Machine-learning estimates, not calculations

compound & case & method & remark & transition level above valence band (+5/+3) [eV] \\
\hline
m-HfO2 & Si_O–Y_Hf center & estimated hybrid DFT (HSE06) & shallow levels aren't counted & 2.25 \\